Neural-network predictions for known or invented materials (not first-principles results):

Ag2ZnSn [No. 123]
functional: ML-r2SCAN
plasmonic quality −ε1/ε2 at 633 nm: 1.14

Y2GaZn7 [No. 115]
functional: ML-r2SCAN
resistivity times mean free path along worst axis: 13.5 ×10⁻¹⁶ Ω m²

CsAlO [No. 62]
functional: ML-r2SCAN
vibrational free energy (200 K): 19.2 meV/atom

TiAlMo3Se2N3 [No. 129]
functional: ML-r2SCAN+rVV10
largest atomic moment: 0.355 μB

SrNdAlO4 [I4mm]
functional: ML-r2SCAN shifted to the HSE06 gap
refractive index at long wavelengths: 1.93

AuGa2 on AlGaN2(0001)
functional: ML-r2SCAN with HSE06 band edges
remark: this method failed a lab check
hole barrier: 2.49 eV

YSc4Te5 [No. 71]
functional: ML-r2SCAN
rms Fermi velocity: 5.55 ×10⁵ m/s

Ba2U4AlAg2BiO16 [No. 164], calculated at 300 K
functional: ML-r2SCAN+U
frequency below which heat is carried (90%): 351 cm-1

Y2MgGeO6 [No. 148], point defect Sb_Ge, in the growth environment that most promotes this defect
functional: ML-r2SCAN with HSE06 band edges
remark: further charges may be stable
formation energy with Fermi level at valence band top (charge +1): -2.69 eV

V6MnAl [No. 22]
functional: ML-r2SCAN
reflectance (650 nm): 59.9 %

TaWB [No. 46]
functional: ML-r2SCAN
predicted band gap with spin-orbit coupling: 0.00 eV

Ag5VO4F2 [No. 38]
functional: ML-r2SCAN
ionic permittivity: 7.5

AgRh [Cmcm], neutral Ag vacancy, Ag-rich
functional: ML-r2SCAN
unrelaxed formation energy: 1.04 eV

InHgF4 [C2/m], at 300 K
functional: ML-r2SCAN+U+rVV10
median lifetime (heat carriers): 3.35 ps

C18H10N19Nb53 glass (2.643 g/cm3)
functional: ML-r2SCAN+rVV10
remark: a learned potential made the glass; the potential biases the coordination
mean coordination: 6.1

Cu2BeGe2O7 [No. 76]
functional: ML-r2SCAN shifted to the HSE06 gap
refractive index at 589 nm (along c): 1.84

Na3MgCu3Se4S3 [No. 2]
functional: ML-r2SCAN
predicted gap slope with log volume: 0.56 eV

BaPt2Zn [Pmmn]
functional: ML-r2SCAN
interband ε2 (1 eV): 19.9

Mn5ZnS8 [No. 156]
functional: ML-r2SCAN
largest atomic moment: 4.1 μB

AuS [P21/c]
functional: ML-r2SCAN
density: 8.89 g/cm³

CaAu2Zn2 [No. 139]
functional: ML-r2SCAN
transverse sound speed: 1.31 km/s

Pb2UO2(PO4)2 [P-1], at 300 K
functional: ML-r2SCAN
median speed (heat carriers): 1.64 km/s

Na2SrSnS4 [No. 121]
functional: ML-HSE06
predicted least direct gap: 3.53 eV

La7Ru5 [No. 12]
functional: ML-r2SCAN
hydrostatic bulk modulus: 54 GPa

Cs3BiSe3 [P213], (110) surface
functional: ML-r2SCAN+rVV10
predicted gap at face: 1.98 eV

Ca2TaVO6 [No. 14]
functional: ML-r2SCAN+U shifted to the HSE06 gap
onset of direct absorption at 10 per μm: 3.81 eV

Mg6IrHf5 [No. 10]
functional: ML-r2SCAN
permittivity at 633 nm (ε1): -4.5

Te2SeO7 [No. 31]
functional: ML-r2SCAN+rVV10
vibrational free energy (200 K): 53.9 meV/atom

CoNiCu2 [No. 139]
functional: ML-r2SCAN
magnon bandwidth: 322 meV

Pnnm RuAs2(101) on Fm-3m TbN(100)
functional: ML-r2SCAN+rVV10 with HSE06 band edges
remark: 4f levels left out
conduction offset (film less substrate): 0.63 eV

ZnGeWO6 [No. 163]
functional: ML-r2SCAN+U
bulk over shear modulus: 2.53

C15H18N2O3 [No. 2]
functional: ML-HSE06
predicted band gap with spin-orbit coupling: 3.64 eV